Surrogate-model predictions

Within ML-predicted r2SCAN+rVV10, a film of Ca (111) on YOF (0001) (rhombohedral oxyfluoride type) (remark: this method failed a lab check: a work of adhesion's change between two substrates) is found to have an interfacial cleavage energy of 0.54 J/m^2.

Within ML-predicted r2SCAN+rVV10, β-Mo₂N (001)/fcc Cu (111) is found to have a work of separation (WoS) of 3.03 J/m^2.

Within ML-predicted r2SCAN+rVV10, rhombohedral Ni₃Se₂ (11-20)/tetragonal Mo₅Si₃ (110) is found to have a work of separation (WoS) of 4.17 J/m^2.

Within ML-predicted r2SCAN+rVV10, cubic CoSi₂ (110)/rhombohedral ZnTiO₃ (10-14) (remark: this method failed a lab check: work of separation) is found to have a work of separation (WoS) of 1.41 J/m^2.

Within ML-predicted r2SCAN+rVV10, cubic FeNi₃ (111)/trigonal SrMg₂Sb₂ (10-11) (remark: this method failed a lab check: work of separation) is found to have a work of separation (WoS) of 1.67 J/m^2.

hcp Os (0001)/trigonal SnS₂ (0001) was studied in ML-predicted r2SCAN+rVV10 (remark: this method failed a lab check: work of separation), where its work of separation (WoS) equals 2.29 J/m^2.

cubic AuZn (100)/cubic LaNi₂ (100) was studied in ML-predicted r2SCAN+rVV10, where its work of separation (WoS) equals 3.05 J/m^2.

Within ML-predicted r2SCAN+rVV10, I41md NbP(001) on P-4m2 InGaAs2(100) [zincblende (110)] (remark: this method failed a lab check: work of separation) is found to have a work of separation (WoS) of 2.77 J/m^2.

orthorhombic BaCu₂Se₂ (001)/rhombohedral LaAlO₃ (11-20) was studied in ML-predicted r2SCAN+rVV10, where its work of separation (WoS) equals 1.03 J/m^2.

orthorhombic ScGe (010)/hexagonal Cd (10-10) was studied in ML-predicted r2SCAN+rVV10, where its work of separation (WoS) equals 1.43 J/m^2.

P42/ncm AuI(001) on P3121 Se(10-10) was studied in ML-predicted r2SCAN+rVV10, where its work of separation (WoS) equals 0.19 J/m^2.

a film of Pb (001) on TiAl-terminated Ti₃AlN (001) (antiperovskite type) was studied in ML-predicted r2SCAN+rVV10 (remark: this method has passed no lab check, and failed one on pairs that react), where its interfacial cleavage energy equals 1.51 J/m^2.

rhombohedral NiS (11-20)/trigonal Ti₂O (01-11) was studied in ML-predicted r2SCAN+rVV10, where its work of separation (WoS) equals 3.02 J/m^2.

Within ML-predicted r2SCAN+rVV10, tetragonal GeO₂ (100)/orthorhombic FeSe₂ (010) is found to have a work of separation (WoS) of 0.25 J/m^2.

Within ML-predicted r2SCAN+rVV10, a film of Os (0001) on ZrN (110) (rock salt type) (remark: this method has passed no lab check, and failed one on pairs that react) is found to have an interfacial cleavage energy of 3.81 J/m^2.

a film of Ni (111) on HfC (110) (rock salt type) was studied in ML-predicted r2SCAN+rVV10 (remark: this method has passed no lab check, and failed one on pairs that react), where its interfacial cleavage energy equals 4.6 J/m^2.

Within ML-predicted r2SCAN+rVV10, WC-type MoP (10-10)/rhombohedral Sb (0001) is found to have a work of separation (WoS) of 0.73 J/m^2.

a film of Sr (001) on O-terminated PtCoO₂ (0001) (delafossite type) was studied in ML-predicted r2SCAN+rVV10 (remark: this method has passed no lab check, and failed one on pairs that react), where its interfacial cleavage energy equals 4.38 J/m^2.

tetragonal Mn₂Au (110)/monoclinic Pt₃Si (11-1) was studied in ML-predicted r2SCAN+rVV10, where its work of separation (WoS) equals 3.23 J/m^2.

Within ML-predicted r2SCAN+rVV10, tetragonal Ta₅Si₃ (110)/orthorhombic CrB (021) is found to have a work of separation (WoS) of 5.46 J/m^2.

bcc Ta (110)/cubic InP (110) was studied in ML-predicted r2SCAN+rVV10 (remark: this method failed a lab check: work of separation), where its work of separation (WoS) equals 2.91 J/m^2.

orthorhombic SrGd₂O₄ (001)/monoclinic HfO₂ (10-1) was studied in ML-predicted r2SCAN+rVV10, where its work of separation (WoS) equals 1.46 J/m^2.

bcc Cr (110)/tetragonal Cu₂ZnSiTe₄ (110) was studied in ML-predicted r2SCAN+rVV10 (remark: this method failed a lab check: work of separation), where its work of separation (WoS) equals 2.03 J/m^2.

I4/mmm In(001) on Pm-3m LaSn3(100) was studied in ML-predicted r2SCAN+rVV10, where its work of separation (WoS) equals 1.43 J/m^2.